Surrogate-model predictions

{"formula": "4H-silicon carbide", "case": "complex formed by sodium incorporated on the carbon sublattice and scandium incorporated on the silicon sublattice", "xc": "ML-estimated HSE06", "remark": "shallow levels aren't counted", "transition level above valence band (-2/-3) [eV]": 2.93}
{"formula": "β-gallium oxide", "sg": "#12", "case": "complex formed by titanium incorporated on the gallium sublattice and an interstitial cobalt atom", "xc": "ML-predicted HSE06", "remark": "shallow levels aren't counted", "transition level above valence band (+3/+2) [eV]": 2.06}
{"formula": "A-type lanthanum oxide", "case": "complex formed by calcium incorporated on the lanthanum sublattice and sodium incorporated on the lanthanum sublattice", "xc": "surrogate HSE06", "remark": "shallow levels aren't counted", "transition level above valence band (-1/-3) [eV]": 1.37}
{"formula": "ordered Hf0.5Zr0.5O2", "sg": "#7", "case": "complex formed by beryllium incorporated on the hafnium sublattice and an interstitial cobalt atom, ordered alloy phase", "xc": "ML-predicted HSE06", "remark": "shallow levels aren't counted", "transition level above valence band (0/-1) [eV]": 3.43}